- two-layer CuSbP₂Se₆ (bulk space group 148): ML-r2SCAN+rVV10 (remark: this method failed a lab check) work of adhesion (Wad) 0.277 J/m^2
- BL CuI₂: ML-r2SCAN+rVV10 (remark: this method failed a lab check) work of adhesion (Wad) 0.241 J/m^2
- bilayer AuSe: ML-r2SCAN+rVV10 (remark: this method failed a lab check) work of adhesion (Wad) 0.400 J/m^2
- bilayer Sb2Se2Te: ML-r2SCAN+rVV10 (remark: this method failed a lab check) work of adhesion (Wad) 0.310 J/m^2